Learned estimates of DFT results for known or invented materials (not first-principles results):

crystal  functional  remark  W_sep [J m⁻²]
2L-AlSeTe  ML-r2SCAN+rVV10  this method failed a lab check  0.268